Estimates from a network trained on simulations for real and hypothetical materials

Calculations on NaTbP2S6 (P-1) (at 300 K) with ML-DFT-r2SCAN yield a phonon thermal conductivity of the isotopically pure crystal of 0.8 W/(m K).
With ML-r2SCAN+rVV10, we obtain for the (130) surface of RbYCdS3 (Cmcm) (from the bulk band edges) a valence band maximum below the vacuum level of 5.2 eV.
Calculations on In0.5Ga0.5As0.5P0.5/GaAs0.875P0.125 on AlAs(001) with ML-HSE06+SOC (remark: this method failed a lab check) yield a valence band offset of the first layer with respect to the second layer of -0.1 eV.
With ML-r2SCAN+rVV10 with HSE06 band edges, we obtain for C49 ZrSi2(010) deposited on cubic CaS(100) (remark: this method failed a lab check) a Schottky barrier Φ_n of 0.5 eV.
Calculations on triclinic Ba2LaGaTe5 (#2) with ML-r2SCAN+rVV10 yield a shear modulus G of 15 GPa.
With ML-DFT-r2SCAN, we obtain for Ca3Ru deposited on a-ZrO2, with 7 O/nm² at the interface (remark: a learned potential made the glass) a work of separation with slabs frozen at the interface geometry of 3.2 J m⁻².
Calculations on Ca2AlSeCl5 (P1) with ML-DFT-HSE06 yield a predicted electronic band gap of 5.1 eV.
With ML-r2SCAN+rVV10 with HSE06 band edges, we obtain for the HfSiS/1L h-BN contact (remark: this method failed a lab check) a Schottky barrier Φ_n of 3.6 eV.
Calculations on P vacancy migration in orthorhombic Mn3CoP2 (#26) (path: the easiest) with ML-r2SCAN on a learned potential's paths yield an activation energy for migration of 1.1 eV.
With ML-r2SCAN with HSE06 band edges, we obtain for the point defect Ge_La in monoclinic AgLaGeSe3 (#9) (under the most favorable growth conditions for the defect) (remark: further charges may be stable) a defect formation energy with E_F halfway between the VBM and CBM of 0.3 eV.
Calculations on monoclinic Na2NiRh2S6 (#12) with ML-r2SCAN and r2SCAN+rVV10 yield a static dielectric constant of 15.
Calculations on monoclinic TeCr2O6 (#7) with ML-DFT-r2SCAN yield a static dielectric constant of 13.
With ML-r2SCAN+rVV10, we obtain for monoclinic PbGa2Cl8 (#15) a formation energy from the elements of -1.4 eV atom⁻¹.
Calculations on the junction between SrTiO3 and K0.5Ag0.5NbO3 on a (001) KTaO3 substrate with an ML model of a dielectric-dependent hybrid+SOC (remark: this method failed a lab check) yield a conduction band offset of the second layer with respect to the first layer of -0.6 eV.
With ML-r2SCAN+rVV10, we obtain for the NiSi2(111)/1L MoS2 contact an unrelaxed interfacial cleavage energy of 0.4 J m⁻².
Calculations on monoclinic Cu2ZrO5 (#11) with ML-DFT-r2SCAN yield a direction-averaged phonon thermal conductivity of the isotopically pure crystal at 300 K from the Boltzmann transport equation with r2SCAN of 9 W/(m K).
Calculations on amorphous In45Sn29Zn14Ga12 oxide with ML-r2SCAN+rVV10 (remark: a learned potential made the glass) yield an energy of formation of -1.8 eV atom⁻¹.
Calculations on hexagonal La2Ga3Al3 (#187) with ML-DFT-PBEsol yield a shear modulus G of 42 GPa.
With ML-r2SCAN+rVV10, we obtain for the cubic LiCl(100)/orthorhombic Sr2Ge(100) interface (remark: this method failed a lab check) an ideal work of separation (W_sep) of 0.4 J m⁻².
Calculations on Y10Hf2Re6Ag15 (P4/mmm) with ML-DFT-PBEsol yield an incompressibility of 107 GPa.
Calculations on the cubic TiN(100)/cubic AlAs(110) interface with ML-r2SCAN+rVV10 (remark: this method failed a lab check) yield an ideal work of separation (W_sep) of 0.7 J m⁻².
Calculations on the (111) surface of V12Re3Ru (Pm-3m) with ML-DFT-r2SCAN yield a surface energy γ of 3.3 J m⁻².
With ML-r2SCAN with HSE06 band edges, we obtain for La3In deposited on GaN(000-1) (remark: this method failed a lab check) a Schottky barrier Φ_n of 0.7 eV.
With ML-r2SCAN with HSE06's shift, we obtain for a-Bi0.48Ta0.42Ti0.1O1.97 (remark: a learned potential made the glass; this method failed a lab check) a predicted Tauc bandgap E_g of 3.9 eV.
With ML-r2SCAN+rVV10, we obtain for the cubic NaCl(110)/ReO3-type ScF3(100) interface (remark: this method failed a lab check) an ideal work of separation (W_sep) of 0.7 J m⁻².
With ML-r2SCAN+D3, we obtain for a-Mg9Sb27Se23Te41 (remark: a learned potential made the glass) a ΔE_f of -0.2 eV atom⁻¹.
With ML-r2SCAN+rVV10, we obtain for a-Si0.54Al0.24Ca0.22O1.66 (remark: a learned potential made the glass) a tensile modulus of 76 GPa.
With ML-DFT-PBEsol, we obtain for tetragonal IrSO (#136) a predicted electronic band gap of 0.0 eV.
With an ML model of a dielectric-dependent hybrid+SOC, we obtain for LaScO3/SrZr0.5Sn0.5O3 on La0.5Y0.5ScO3(001) (remark: this method failed a lab check) a valence band offset of the first layer with respect to the second layer of 0.7 eV.
With ML-r2SCAN+rVV10, we obtain for the (21-3) surface of TlLi3In6SiTe13 (P1) a surface energy γ of 0.4 J m⁻².
Calculations on Hf5Ge3 deposited on N-terminated diamond(111) with ML-r2SCAN with HSE06 band edges (remark: this method failed a lab check) yield a Schottky barrier Φ_n of 1.0 eV.
Calculations on orthorhombic SrB2O4 (#60) with ML-r2SCAN+rVV10 (remark: without LO-TO splitting) yield an ω_max(Γ) of 1571 cm-1.